Estimated by a model fitted to DFT

{"compound": "Ba4As2O(101) (I4/mmm) covered by Ti2AlN(0001) (P6_3/mmc)", "method": "ML-estimated r2SCAN+rVV10", "remark": "this method failed a lab check: work of separation", "work of separation W_sep [J/m²]": 1.66}
{"compound": "KPrTe2(0001) (R-3m) covered by AlF3(0001) (R-3c)", "method": "ML-estimated r2SCAN+rVV10", "work of separation W_sep [J/m²]": 0.55}
{"compound": "C(100) (Fd-3m) covered by NbP(001) (I4_1md)", "method": "ML-estimated r2SCAN+rVV10", "remark": "this method failed a lab check: work of separation", "work of separation W_sep [J/m²]": 5.96}
{"compound": "La2O2Te(102) (I4/mmm) covered by CaZn2P2(10-11) (P-3m1)", "method": "ML-estimated r2SCAN+rVV10", "work of separation W_sep [J/m²]": 0.7}
{"compound": "SrCaGe(100) (Pnma) covered by BaF2(111) (Fm-3m)", "method": "ML-estimated r2SCAN+rVV10", "work of separation W_sep [J/m²]": 0.44}
{"compound": "Pd2Si(11-21) (P-62m) covered by Lu(10-10) (P6_3/mmc)", "method": "ML-estimated r2SCAN+rVV10", "work of separation W_sep [J/m²]": 3.6}
{"compound": "Mo3B2(100) (P4/mbm) covered by LaZn5(11-21) (P6/mmm)", "method": "ML-estimated r2SCAN+rVV10", "work of separation W_sep [J/m²]": 3.49}
{"compound": "W(110) (Im-3m) covered by Nb3Te(111) (Pm-3n)", "method": "ML-estimated r2SCAN+rVV10", "work of separation W_sep [J/m²]": 4.25}
{"compound": "AlN(10-10) (P6_3mc) covered by ScSb(100) (Fm-3m)", "method": "ML-estimated r2SCAN+rVV10", "remark": "this method failed a lab check: work of separation", "work of separation W_sep [J/m²]": 1.46}
{"compound": "PtCoO2(0001) (R-3m) covered by HfMo2(110) (Fd-3m)", "method": "ML-estimated r2SCAN+rVV10", "work of separation W_sep [J/m²]": 6.83}
{"compound": "Al(110) (Fm-3m) covered by Ac(100) (Fm-3m)", "method": "ML-estimated r2SCAN+rVV10", "work of separation W_sep [J/m²]": 2.16}
{"compound": "FeSe2(001) (Pnnm) covered by Ba3P4(100) (Fdd2)", "method": "ML-estimated r2SCAN+rVV10", "work of separation W_sep [J/m²]": 1.42}